Surrogate-model predictions

ML-r2SCAN+rVV10 predicts that trigonal actinium oxide (0001) on cubic germanium(111) has an interface separation energy of 1.1 J/m2.
ML-r2SCAN+rVV10 gives Fm-3m Co2MnGa(110) on I-42d CuGaSe2(110) (remark: this method failed a lab check: work of separation) an interface separation energy of 1.7 J/m2.
ML-r2SCAN+rVV10 gives I4/mmm MoSi2(101) on Fm-3m Mg2Sn(111) (remark: this method failed a lab check: work of separation) an interface separation energy of 1.6 J/m2.
ML-r2SCAN+rVV10 gives cubic Co2MnAl(100) on tetragonal barium tungstate (001) (remark: this method failed a lab check: work of separation) an interface separation energy of 1.3 J/m2.
ML-r2SCAN+rVV10 predicts that Pm-3m SrTl(110) on P-4m2 AlInP2(112) [zincblende (110)] (remark: this method failed a lab check: work of separation) has an interface separation energy of 1.4 J/m2.
ML-r2SCAN+rVV10 gives hexagonal hafnium(10-11) on tetragonal indium(001) an interface separation energy of 2.7 J/m2.
ML-r2SCAN+rVV10 predicts that hexagonal PtSn(10-10) on tetragonal TaNi2(001) has an interface separation energy of 3 J/m2.
ML-r2SCAN+rVV10 predicts that cubic cobalt(100) on cubic KHgF3(110) (remark: this method failed a lab check: work of separation) has an interface separation energy of 1.8 J/m2.
ML-r2SCAN+rVV10 gives tetragonal silver gallium sulfide (103) on orthorhombic silicon diselenide (100) an interface separation energy of 0.2 J/m2.
ML-r2SCAN+rVV10 predicts that tetragonal TiGa3(101) on cubic AuZn(110) has an interface separation energy of 2.4 J/m2.
ML-r2SCAN+rVV10 predicts that tetragonal Ca4As2O(001) on orthorhombic silver metagermanate (001) has an interface separation energy of 2.1 J/m2.
ML-r2SCAN+rVV10 predicts that tetragonal PaAs2(001) on cubic zirconium nitride (100) has an interface separation energy of 1.4 J/m2.
ML-r2SCAN+rVV10 predicts that monoclinic molybdenum dioxide (100) on orthorhombic yttrium scandate (110) (remark: this method failed a lab check: work of separation) has an interface separation energy of 2.1 J/m2.
ML-r2SCAN+rVV10 gives niobium(110)/titanium carbide (001) (remark: this method has passed no lab check, and failed one on pairs that react) a work of interfacial separation per unit area of 3.8 J/m2.
ML-r2SCAN+rVV10 gives strontium(111)/calcium oxide (110) (remark: this method failed a lab check: a work of adhesion's change between two substrates) a work of interfacial separation per unit area of 1.1 J/m2.
ML-r2SCAN+rVV10 predicts that hafnium oxide (100) [Pca2_1] on trigonal magnesium iodide (0001) has an interface separation energy of 0.3 J/m2.
ML-r2SCAN+rVV10 gives P63/mmc Ta4AlC3(0001) on Pnma YAlO3(110) (remark: this method failed a lab check: work of separation) an interface separation energy of 2 J/m2.
ML-r2SCAN+rVV10 predicts that tetragonal PZT 50/50 (110) [perovskite (100)] on orthorhombic gold(III) oxide (110) has an interface separation energy of 1.9 J/m2.
ML-r2SCAN+rVV10 predicts that monoclinic hafnium trisulfide (001) on tetragonal tungsten trioxide (001) has an interface separation energy of 0.2 J/m2.
ML-r2SCAN+rVV10 gives hexagonal aluminum diboride (0001) on orthorhombic Ru5Si3(010) an interface separation energy of 4.3 J/m2.
ML-r2SCAN+rVV10 gives cubic MgAu(100) on cubic CoGa(110) an interface separation energy of 2.5 J/m2.
ML-r2SCAN+rVV10 predicts that Fm-3m Al(100) on Pm-3m ScAl3(110) has an interface separation energy of 2.3 J/m2.
ML-r2SCAN+rVV10 gives orthorhombic LaRh(010) on hexagonal gallium nitride (10-10) (remark: this method failed a lab check: work of separation) an interface separation energy of 1.9 J/m2.
ML-r2SCAN+rVV10 gives cubic YPt2(100) on tetragonal Cr5B3(001) an interface separation energy of 4.1 J/m2.
ML-r2SCAN+rVV10 predicts that cubic PaAs(100) on orthorhombic lead zirconate (001) (remark: this method failed a lab check: work of separation) has an interface separation energy of 1.9 J/m2.
ML-r2SCAN+rVV10 predicts that hexagonal zinc sulfide (10-10) on rhombohedral RbSmSe2(0001) has an interface separation energy of 0.3 J/m2.
ML-r2SCAN+rVV10 gives rhombohedral PtCoO2(01-12) on cubic PrHg(100) an interface separation energy of 3.5 J/m2.
ML-r2SCAN+rVV10 gives hexagonal Ru7B3(10-10) on orthorhombic scandium aluminate (100) (remark: this method failed a lab check: work of separation) an interface separation energy of 2 J/m2.
ML-r2SCAN+rVV10 predicts that cubic silicon(111) on cubic sodium sulfide (111) has an interface separation energy of 0.6 J/m2.
ML-r2SCAN+rVV10 predicts that trigonal magnesium iodide (0001) on trigonal Mg3Nb6O11(10-10) has an interface separation energy of 0.4 J/m2.
ML-r2SCAN+rVV10 gives hexagonal osmium(10-10) on hexagonal titanium(0001) an interface separation energy of 6.2 J/m2.
ML-r2SCAN+rVV10 gives cubic HfRu(100) on orthorhombic lanthanum borate (101) (remark: this method failed a lab check: work of separation) an interface separation energy of 1.4 J/m2.